Machine-learning estimates, not calculations

Calculations on substitutional Zr on the Ga site adjacent to the F_i defect in β-Ga2O3 (space group C2/m) with ML-HSE06 (remark: shallow levels aren't counted) yield a ε(+1/0) measured down from the conduction band edge of 3.35 eV.
With ML-HSE06, we obtain for a nearest-neighbor pair of fluorine at an oxygen site and copper in place of one silicon atom in α-quartz SiO2 a pair binding energy at total charge +1 of 1.8 eV.